Calculated results with some random noise added

Substitutional N on the Si site as a nearest neighbour of one Ge atom in place of a host Si atom in diamond cubic Si (Fd-3m) was studied in approximate HSE06, where its ε(+1/0) referenced to the valence band edge equals 0.24 eV.